Estimates, from a fitted model

# ML-estimated electrical resistivity ρ [μΩ cm]; ML-estimated characteristic Debye temperature [K]
NaEr0.98Ga0.02Ge (P4/nmm, tetragonal), 182, 267
Y0.8Pr0.2, 87, 202
Ba2Cu6P5, 33.6, 293
CeB2Pt2C, 79, 351
Re2Ge2IrPt, 224, 260
Ca7MgAl3Ir3, 62, 262
SrFe2As0.8P1.2, 138, 342
Ti0.12Nb0.88Se2, 309, 237
LuCr2Ge2 (I4/mmm, tetragonal), 118, 318
Cr2.4Fe0.6Ge, 153, 476
CrFeGeRh, 380, 316
DyCo2B2C, 52, 483
GdSi0.03B0.97Rh3, 96, 316
MnCuSi, 88, 415
Sr(CaGe)2, 112, 280
LuPt2Si, 67, 275